{"compound": "AgBaBiSe₃", "space_group": "Cmcm", "method": "ML-r²SCAN+rVV10", "rigidity modulus [GPa]": 22}
{"compound": "NbRu₄Zr₅", "space_group": "P4/mmm", "method": "ML-DFT (r2SCAN)", "rigidity modulus [GPa]": 77}
{"compound": "GaNb₆Pt", "space_group": "P4/mmm", "method": "ML-DFT (r2SCAN)", "rigidity modulus [GPa]": 71}
{"compound": "AlBN₂", "space_group": "Cmc2₁", "method": "ML-DFT (r2SCAN)", "rigidity modulus [GPa]": 154}
{"compound": "C₂₁Pt₅Ti₁₀W₆", "space_group": "Cmmm", "method": "ML-DFT (r2SCAN)", "rigidity modulus [GPa]": 176}
{"compound": "CTaTi", "space_group": "C2/m", "method": "ML-DFT (r2SCAN)", "rigidity modulus [GPa]": 99}
{"compound": "lead disulfide", "space_group": "P-3m1", "method": "ML-r²SCAN+rVV10", "rigidity modulus [GPa]": 17}
{"compound": "BaHfCu2Ge3", "space_group": "P31m", "method": "ML-DFT (r2SCAN)", "rigidity modulus [GPa]": 42}
{"compound": "O₄₈RuSc₂₃Y₈", "space_group": "P2", "method": "ML-DFT (r2SCAN)", "rigidity modulus [GPa]": 78}
{"compound": "NaNb₂PS₁₀", "space_group": "P2₁2₁2₁", "method": "ML-r²SCAN+rVV10", "rigidity modulus [GPa]": 10}
{"compound": "Ni₃Si₄Ti₃Y₂", "space_group": "Imma", "method": "ML-DFT (r2SCAN)", "rigidity modulus [GPa]": 87}
{"compound": "TaInSb", "space_group": "Fddd", "method": "ML-DFT (r2SCAN)", "rigidity modulus [GPa]": 59}